Estimates, from a fitted model

Table. ML-estimated volume modulus [gigapascals].
PPt3 | 230
lanthanum platinum selenide (LaPtSe) | 100
europium tungsten oxide (Eu2WO6) | 140
manganese indium iron arsenide (MnInFeAs) | 75
hafnium scandium titanium selenide (Hf2Sc2Ti4Se5) | 100
sulfuryl fluoride | 8
TaI5 | 11
intermetallic Rb2LuIn9Ag2 | 41
SnN1.96B0.04 | 200
strontium barium cobalt phosphide (Sr0.36Ba0.64Co2P2) | 80
Fe2Ir2O7 [Fd-3m] | 250
holmium indium selenide (Ho0.08In1.92Se3) | 34
HgBaAsF [P4/nmm] | 50
cerium bismuth hydride (CeBiH) | 57
scandium phosphide (Sc4P3) | 110
Al0.2505Bi0.7515Be0.003HS2 | 31
KH2 | 14
intermetallic Lu12Ba3.99Pb1.01 | 30
NiFeSi2O6 | 130
aluminum rhodium oxide (AlRhO3) | 240
lutetium silicide (Lu2Si) | 78
O3N22H8 [P2_1/c] | 11
NdCO3F | 100
Mo3P7 | 210